Estimated by a model fitted to DFT

Task: estimate the estimated HSE06 result for Cl on C's site next to interstitial Co in 4H-SiC (space group P63mc) (remark: shallow levels aren't counted).
Answer: ε(+4/+3) above the valence band maximum 0.78 eV